Values estimated by a neural network:

We ran ML-HSE on the (001) surface of Zn(OH)2·H2O (Cc) (from the bulk band edges) and found that its ionization energy is 7.69 eV.
When the (010) surface of NbBiO4 (P2/c) (from the bulk band edges) is calculated with ML-r2SCAN+U, the ionization energy is 6.08 eV.
We ran ML-r²SCAN on the (10-10) face of trigonal Mg3Ga8As10 (P3m1) (from the bulk band edges) and found that its ionization energy is 4.79 eV.
We ran ML-HSE on the (114) surface of ZnFe2O4 (Cmcm) (from the bulk band edges) and found that its ionization energy is 6.81 eV.
When the (10-13) face of trigonal ZnIn2P2Te (P-3m1) (from the bulk band edges) is calculated with ML-HSE, the ionization energy is 5.21 eV.
When the (110) face of orthorhombic rhodium orthovanadate (RhVO4) (Cmcm) (from the bulk band edges) is calculated with ML-r²SCAN, the ionization energy is 8.10 eV.
We ran ML-HSE on the (114) surface of In2TeS2 (I41md) (from the bulk band edges) and found that its ionization energy is 6.16 eV.
When the (021) face of monoclinic ordered La3In0.875Ga0.125O6 (Cm) (from the bulk band edges) is calculated with ML-r²SCAN, the ionization energy is 5.46 eV.
We ran ML-r²SCAN on the (0001) face of hexagonal scandium orthoaluminate (ScAlO3) (P63mc) (from the bulk band edges) and found that its ionization energy is 6.94 eV.
We ran ML-HSE on the (01-18) surface of CsDySe2 (R-3m) (from the bulk band edges) (remark: 4f levels left out) and found that its ionization energy is 4.70 eV.
When the (100) face of orthorhombic SrTi5O11 (Pnma) (from the bulk band edges) is calculated with ML-HSE, the ionization energy is 7.53 eV.
We ran ML-HSE on the (001) face of orthorhombic BaMoOF4 (Pbcm) (from the bulk band edges) and found that its ionization energy is 5.80 eV.
We ran ML-r2SCAN+rVV10 on the (010) face of orthorhombic Cd2ZnSe2S (Imm2) (from the bulk band edges) and found that its ionization energy is 6.05 eV.
When the (10-11) face of hexagonal SrZrN2 (P63/mmc) (from the bulk band edges) is calculated with ML-HSE, the ionization energy is 2.45 eV.
When the (001) face of triclinic Sr2GaAlS5 (P-1) (from the bulk band edges) is calculated with ML-r²SCAN, the ionization energy is 5.86 eV.
When the (010) face of monoclinic LiFeGeO4 (Pc) (from the bulk band edges) is calculated with ML-r2SCAN+U, the ionization energy is 7.76 eV.